{"compound": "Nb₅In₃(101) slab", "space_group": "I4/mcm, No. 140", "method": "ML-RPBE", "adsorption energy of CO by RPBE [eV]": -2.43}
{"compound": "BeGeP2", "space_group": "I-42d", "system": "(110) surface", "method": "ML-r²SCAN", "adsorption energy of H by r2SCAN [eV]": -0.48}
{"compound": "ErFe₃Pd₂(11-21) slab", "space_group": "P6/mmm, No. 191", "method": "ML-RPBE", "adsorption energy of H by RPBE [eV]": -0.56}
{"compound": "La₇V₃₉GaC₃₀(100) slab", "space_group": "C2/m, No. 12", "method": "an ML model of the study of adsorption in HSE06+D4 (starting from r²SCAN's structures)", "adsorption energy of N by HSE06+D4 [eV]": -2.48}
{"compound": "NbSe₂(311) slab", "space_group": "Fd-3m, No. 227", "method": "ML-r²SCAN", "adsorption energy of CO by r2SCAN [eV]": -1.08}
{"compound": "BaAl₂Se₄(011) slab", "space_group": "Cccm, No. 66", "method": "an ML model of the study of adsorption in HSE06+D4 (starting from r²SCAN's structures)", "adsorption energy of S by HSE06+D4 [eV]": 0.28}
{"compound": "AgFeSeO₄(110) slab", "space_group": "Imma, No. 74", "method": "ML-RPBE", "adsorption energy of O by RPBE [eV]": 2.66}
{"compound": "Cu6Si2Al", "space_group": "C2/m", "system": "(010) surface", "method": "ML-RPBE", "adsorption energy of O by RPBE [eV]": -0.45}
{"compound": "Ca₆Al₅Pt₂Au(011) slab", "space_group": "Pc, No. 7", "method": "ML-r²SCAN", "adsorption energy of OOH by r2SCAN [eV]": 1.15}
{"compound": "Ni3CuAl4", "space_group": "P1", "system": "(120) surface", "method": "ML-RPBE", "adsorption energy of N by RPBE [eV]": -0.11}
{"compound": "Ir6LaAl5", "space_group": "Immm", "system": "(001) surface", "method": "ML-RPBE", "adsorption energy of S by RPBE [eV]": -1.82}
{"compound": "Rb2Ag2Sb", "space_group": "R-3m", "system": "(10-11) surface", "method": "an ML model of the study of adsorption in HSE06+D4 (starting from r²SCAN's structures)", "adsorption energy of OH by HSE06+D4 [eV]": -0.65}
{"compound": "BiTa₃S₆(0001) slab", "space_group": "P6₃/mcm, No. 193", "method": "ML-RPBE", "adsorption energy of H by RPBE [eV]": 0.03}
{"compound": "Ba₄CrFe₂IrO₁₀(010) slab", "space_group": "Cc, No. 9", "method": "an ML model of the study of adsorption in HSE06+D4 (starting from r²SCAN's structures)", "adsorption energy of OH by HSE06+D4 [eV]": -0.82}
{"compound": "TaNb₃N(11-3) slab", "space_group": "P2/m, No. 10", "method": "an ML model of the study of adsorption in HSE06+D4 (starting from r²SCAN's structures)", "adsorption energy of H by HSE06+D4 [eV]": -1.44}
{"compound": "Mg4V2O9", "space_group": "P-3c1", "system": "(0001) surface", "method": "an ML model of the study of adsorption in HSE06+D4 (starting from r²SCAN's structures)", "adsorption energy of CO by HSE06+D4 [eV]": -0.43}